## K5AgO2S (011) [#2]
ML-r2SCAN+rVV10 results
E_surf: 0.35 J/m^2

## Se59Sb22Ge19 glass
ML-r2SCAN with HSE06's shift results
remark: a learned potential made the glass; this method failed a lab check
predicted Tauc band gap: 1.36 eV

## Al4SrSe7 [#7]
ML-HSE06 results
predicted E_gap: 3.52 eV

## RuAl(110)/1L Bi2Se3 contact
ML-r2SCAN+rVV10 results
ideal work of separation (unrelaxed): 3.25 J/m^2

## Mn15Si9GeSeO39 (001) [#62]
ML-r2SCAN+rVV10 results
VBM depth below vacuum: 5.55 eV

## Bi-II, chromium dissolved at low concentration
ML-r2SCAN+rVV10 results
heat of solution with respect to the pure elemental solute: 1.31 eV

## MgSc in contact with SiO2
ML-r²SCAN results
remark: a learned potential made the glass
work of separation W_sep without relaxation: 1.87 J/m^2

## LaFe4Si2 [P-1], (01-1) surface
ML-r²SCAN results
work function φ: 3.60 eV